Source of all values: a machine-learned model estimating the named method's output, not calculations or measurements. Some random noise has been added.

For a system consisting of an interstitial ruthenium atom sitting between the Nb3Au2 film and the SiGe(110) surface (remark: an idealized interface), the estimated r²SCAN dopant segregation energy (best interface site relative to the semiconductor interior, negative if the interface is preferred) is about -2.2 eV.
Estimated r²SCAN dopant segregation energy (best interface site relative to the semiconductor interior, negative if the interface is preferred) for the Bi_Si substitutional defect located at the SiGe(110)/Lu (hcp) boundary (remark: an idealized interface): -1.2 eV.
The table lists the estimated HSE06 binding energy (energy cost of separating the pair) for neutral pair from neutral constituents for the complex formed by vanadium at a substitutional site and vanadium at a substitutional site in germanium (Ge) as about 1.7 eV.
The short answer is that the estimated HSE06 binding energy E_b for neutral pair from neutral constituents (positive means attraction) for a Mo–Sr defect pair (Mo(C)–Sr(C)) in diamond (C) is about 2.8 eV.
The predicted relaxed work of separation for Al3Sc(111) in contact with B-terminated aluminium diboride-type VB2(0001) across an interface containing an amount of nitrogen equivalent to 0.25 ML (remark: not checked against measurements), using estimated r²SCAN, is 2.5 J m⁻².
If you need the E_bind for neutral pair from neutral constituents (positive means attraction) for copper on a lattice site adjacent to molybdenum on a lattice site in α-Ge, estimated HSE06 gives 0.48 eV.
Density functional theory with estimated HSE06 puts the association energy (positive if bound) for neutral pair from neutral constituents for Ag on Al's site next to S on O's site in rhombohedral LaAlO3 (R-3c) at 0.6 eV.
Method: estimated HSE06; property: attachment energy (one extra neutral interstitial joining a neutral cluster, positive if bound); structure: the iron interstitial trapped by a single SV defect in diamond-cubic germanium (Fd-3m); value: 3.6 eV.
Estimated HSE06 predicts the stepwise interstitial binding energy for the dopant-decorated vacancy Ge3V in diamond cubic elemental silicon with interstitial oxygen attached (remark: all defects neutral) to be 1.9 eV.
The best-site segregation energy (interface minus semiconductor interior) obtained with estimated r²SCAN for the Li_i defect at the interface that SiGe(100) forms with Ga (α-gallium) (remark: an idealized interface) is about -0.7 eV.
Entry for substitutional ruthenium on the germanium site next to a missing oxygen atom (Ru_Ge–v_O) in rutile germanium dioxide (P4_2/mnm): estimated HSE06 binding energy of the complex (neutral pair from neutral constituents, positive if bound) = 1.6 eV.
For B on Al's site next to Ga on Al's site in zinc-blende AlAs (F-43m), estimated HSE06 gives the E$_{bind}$ (neutral pair from neutral constituents, positive means attraction) as 0.3 eV.
For a Bi substitutional on O next to a Fe substitutional on Sc in cubic scandium oxide (Ia3̄), the E_bind (> 0 is attractive) for neutral defects expected from estimated HSE06 is 2.52 eV.
Property: complex binding energy (positive = bound) for neutral defects; system: Zn on the Si site adjacent to N on the Si site in zincblende Si₀.₅Ge₀.₅ (F4̄3m, alloy with ordered site occupancy); estimated HSE06 value: 1.5 eV.
The entry for Mo(110)/zircon-type ScPO4(100) with 7.9e14 oxygen atoms per square centimetre between film and substrate (remark: not checked against measurements) records the estimated r²SCAN relaxed separation work (lower of the values for leaving the impurity on the film or on the substrate) as 0.69 J m⁻².
As for an extra tantalum atom between lattice sites at the Si(100) face beneath a layer of AlN0.14O1.29 (remark: an idealized interface; a learned potential made the glass), the segregation energy (negative when the best interface site is more stable than a site inside the semiconductor) with estimated r²SCAN comes out at -0.23 eV.
